README: all listed values are machine-learned estimates of what the stated method would give and should not be cited as calculations or measurements. Some random noise has been added.

We consider Cd(0001) deposited over a sheet density of 6.2e14 N atoms per cm² on lithium niobate-type LiTaO3(11-20) (remark: this method failed a lab check: a work of adhesion's change between two substrates), for which the ML-estimated r2SCAN+rVV10 work of separation after relaxation is about 0.95 J/m².
Our ML-estimated r2SCAN estimate of the relaxed separation energy per unit area for the TiN(001)-on-MoB(112) (α-MoB structure) interface carrying 5.2 atoms of B per square nanometre (remark: not checked against measurements) is 1.71 J/m².
With exchange and correlation described by ML-estimated r2SCAN, the interfacial work of separation (both surfaces relaxed, impurity retained by the one that binds it more strongly) for Nb(110) on TiO2-ended BaTiO3(001) (cubic perovskite structure) with 12.6 atoms of Cr per square nanometre between them (remark: not checked against measurements) is 2.76 J/m2.
Based on ML-estimated r2SCAN+rVV10, the relaxed work of adhesion for the Sn(100)/β-silicon nitride-type Si3N4(0001) boundary decorated with 0.31 ML of S (remark: this method failed its lab check) is estimated at 0.8 J/m².
ML-estimated r2SCAN+rVV10 puts the work of adhesion (energy per area to part the interface into relaxed surfaces, leaving the impurity where the energy is lower) for Bi(0001) on fluorite-type CoSi2(110) with 0.57 ML of S where the two meet (remark: this method has passed no lab check, and failed one on pairs that react) at about 0.6 J/m².
ML-estimated r2SCAN+rVV10 | the Au(111)/Co2Si-type Ni2Si(210) boundary decorated with F at 1/4 monolayer coverage (remark: this method has passed no lab check, and failed one on pairs that react) | relaxed work of separation | 1.5 J/m2
Our ML-estimated r2SCAN estimate of the work of separation for a film of Ru(0001) on β-silicon nitride-type Si3N4(10-10) with 10.2 atoms/nm² of F at the interface (remark: not checked against measurements) is about 1.14 J/m².
ML-estimated r2SCAN relaxed work of separation (cost per unit area of detaching the film, with the impurity on the more favourable face) for Ir(111) on anti-CdI2-type Ta2C(0001) with 5.1e14 atoms/cm² of S where the two meet (remark: not checked against measurements): about 1.20 J/m2.
Question: For the In(101)/SiO2(101) (α-cristobalite structure) boundary decorated with C at 11.0 atoms per nm² (remark: this method failed a lab check: a work of adhesion's change between two substrates), what is the relaxed work of adhesion in ML-estimated r2SCAN+rVV10? Answer: 0.39 J/m2.
Evaluating the work of separation after relaxation for Ir(001) in contact with rhenium trioxide-type ReO3(110) across an interface containing C at a coverage of 0.62 ML (remark: not checked against measurements) with ML-estimated r2SCAN gives 1.1 J/m2.
With the ML-estimated r2SCAN+rVV10 functional, the relaxed interfacial work of separation for Sn(100)/rock salt-type TaC(001) with 11.0 atoms/nm² of N between film and substrate (remark: this method has passed no lab check, and failed one on pairs that react) works out to 1.0 J/m2.
If ML-estimated r2SCAN is used for the Cu3Au(111)-on-rutile-type IrO2(110) interface carrying 8.3 F atoms per square nanometre (remark: not checked against measurements), the resulting relaxed work of adhesion is 0.97 J/m2.
Method: ML-estimated r2SCAN; property: relaxed interfacial work of separation; structure: the Cu(111)-on-B-ended MgB2(10-14) (aluminium diboride structure) interface carrying 5.8e14 atoms/cm² of S (remark: not checked against measurements); value: 1.37 J/m2.
